Neural-network predictions for real and hypothetical materials (not simulated directly)

compound & symmetry & case & functional & remark & transition level above valence band (0/-1) [eV] \\
\hline
rhombohedral ScBO$_3$ & R$\bar{3}$c, rhombohedral & point defect Be$_{\mathrm{B}}$ & ML-HSE06 & further charges may be stable & 0.93 \\